Please note that all values here are machine-learned estimates of the indicated method's results, not actual calculations or measurements. Some random noise has been added.

With the estimated HSE06 functional, the association energy for neutral pair from neutral constituents (> 0 is attractive) for a P vacancy next to In-site Ni in indium(III) phosphide (InP) works out to 0.78 eV.
The entry for the (Sr_La–Clᵢ) defect complex in rhombohedral LaAlO₃ (R3̄c) records the estimated HSE06 complex binding energy (neutral defects, > 0 is attractive) as about 0.6 eV.
Note on the antimony–nitrogen complex (Sb(C)–N(i)) in cubic diamond (carbon): binding energy (positive if they attract) (between neutral defects) with estimated HSE06 is 3.52 eV.
As for the Hf_i–P_As pair in zincblende gallium(III) arsenide (F-43m, No. 216), the complex binding energy (neutral defects, positive = bound) with estimated HSE06 comes out at about 0.3 eV.
For Pd on Sn's site next to interstitial Ti in alpha-SnO (P4/nmm), estimated HSE06 gives the E<sub>bind</sub> (neutral pair from neutral constituents, positive = bound) as 2.93 eV.
In this work, the complex binding energy for neutral defects (positive if bound) for a cobalt atom occupying an indium lattice site paired with a tellurium atom occupying a phosphorus lattice site in ZB InP at the estimated HSE06 level is 0.6 eV.
The estimated HSE06 prediction for the E_b (neutral pair from neutral constituents, isolated defects minus complex) of the N-Cl pair (N(P)–Cl(i)) in GaP is about 0.64 eV.
For a system consisting of a S–Sr defect pair (S_{i}–Sr_{Zn}) in ZnTe, the estimated HSE06 pairing energy (positive means attraction) for neutral defects is 1.21 eV.
The short answer is that the estimated HSE06 complex binding energy (sum of the two neutral formation energies minus that of the neutral pair) for one Nb atom adsorbed on the sheet next to one Fe atom in place of a host W atom in 1L WS$_2$ is about 3.1 eV.
